monoclinic CaV₄O₉ (space group P2/c), (100) facet, from the bulk band edges by ML-r2SCAN+U => ionization potential 4.09 eV
Mg3In4V6O24 (space group P-1), (010) surface, from the bulk band edges by ML-HSE06 hybrid DFT => ionization potential 8.76 eV
cubic LaPtAs (space group F-43m), (110) facet, from the bulk band edges by ML-HSE06 hybrid DFT => ionization potential 3.41 eV
LiBiF6 (space group R-3), (0001) surface, from the bulk band edges by ML-HSE06 hybrid DFT => ionization potential 12.06 eV
tetragonal RbZn₄AsP₂ (space group P4/mmm), (110) facet, from the bulk band edges by ML-HSE06 hybrid DFT => ionization potential 4.05 eV
C6H8K2O8 (space group P21/c), (011) surface, from the bulk band edges by ML-r2SCAN meta-GGA => ionization potential 5.92 eV
cubic CoRu₂O₄ (space group Fd-3m), (110) facet, from the bulk band edges by ML-HSE06 hybrid DFT => ionization potential 5.49 eV
Ca3Hf2O7 (space group Ccce), (010) surface, from the bulk band edges by ML-r2SCAN meta-GGA => ionization potential 4.91 eV
Ca3MoN4 (space group C2/c), (112) surface, from the bulk band edges by ML-r2SCAN meta-GGA => ionization potential 3.24 eV
hexagonal GdAgO₂ (space group P6₃/mmc), (10-12) facet, from the bulk band edges by ML-HSE06 hybrid DFT => ionization potential 5.53 eV
monoclinic Mg₂Nb₂O₇ (space group C2/m), (001) facet, from the bulk band edges by ML-r2SCAN meta-GGA => ionization potential 8.26 eV
monoclinic C₁₆H₁₅N (space group P2₁), (10-1) facet, from the bulk band edges by ML-HSE06 hybrid DFT => ionization potential 5.65 eV
monoclinic C₁₂H₂₃NO₄ (space group Cc), (33-1) facet, from the bulk band edges by ML-r2SCAN meta-GGA => ionization potential 5.73 eV
TeO3 (space group C2/c), (11-4) surface, from the bulk band edges by ML-r2SCAN+rVV10 => ionization potential 9.20 eV
monoclinic YKW₂O₈ (space group C2/m), (001) facet, from the bulk band edges by ML-r2SCAN meta-GGA => ionization potential 6.46 eV
orthorhombic BaCu₂O₃ (space group Cmmm), (111) facet, from the bulk band edges by ML-HSE06 hybrid DFT => ionization potential 4.95 eV
tetragonal Ca₂ZnWO₆ (space group I4/m), (100) facet, from the bulk band edges by ML-r2SCAN meta-GGA => ionization potential 6.80 eV
BiSbTe3 (space group Pnma), (001) surface, from the bulk band edges by ML-HSE06 hybrid DFT => ionization potential 5.18 eV
rhombohedral BaPrSn₂BiO₈ (space group R-3m), (10-14) facet, from the bulk band edges by ML-HSE06 hybrid DFT (remark: 4f levels left out) => ionization potential 6.33 eV
CsK2PuO5 (space group Immm), (110) surface, from the bulk band edges by ML-r2SCAN meta-GGA => ionization potential 4.20 eV
monoclinic Cu₂MgSiTe₂S₂ (space group C2), (100) facet, from the bulk band edges by ML-HSE06 hybrid DFT => ionization potential 5.18 eV
monoclinic Fe₃OF₇ (space group P2/m), (010) facet, from the bulk band edges by ML-r2SCAN+U+rVV10 => ionization potential 9.11 eV
monoclinic AsO₂ (space group C2/m), (110) facet, from the bulk band edges by ML-HSE06 hybrid DFT => ionization potential 7.59 eV
tetragonal KSn₂Br₅ (space group I4/mcm), (102) facet, from the bulk band edges by ML-r2SCAN+rVV10 => ionization potential 6.19 eV
CuCoGaF6 (space group P-31c), (11-20) surface, from the bulk band edges by ML-HSE06 hybrid DFT => ionization potential 6.03 eV
tetragonal MgGa₂SnAs₄ (space group I-42m), (102) facet, from the bulk band edges by ML-HSE06 hybrid DFT => ionization potential 5.37 eV
Sb3NTe6 (space group P21/m), (10-2) surface, from the bulk band edges by ML-r2SCAN+rVV10 => ionization potential 4.63 eV
Ba2La6Ni2Ge3O19 (space group C2/m), (100) surface, from the bulk band edges by ML-r2SCAN meta-GGA => ionization potential 4.89 eV
monoclinic Na₄MgWO₆ (space group C2), (221) facet, from the bulk band edges by ML-HSE06 hybrid DFT => ionization potential 5.97 eV
monoclinic Ca₂CrAsO₆ (space group P2₁/c), (10-1) facet, from the bulk band edges by ML-HSE06 hybrid DFT => ionization potential 6.58 eV
orthorhombic Sb₂TiO₅ (space group Cmc2₁), (110) facet, from the bulk band edges by ML-r2SCAN meta-GGA => ionization potential 5.95 eV
Sc2ZrS5 (space group Pnma), (110) surface, from the bulk band edges by ML-r2SCAN meta-GGA => ionization potential 5.98 eV